Surrogate-model predictions

We ran ML-HSE06 on C on Ga's site next to Li on Ga's site in beta-Ga2O3 [C2/m] and found that its neutral-state association energy is 4.2 eV.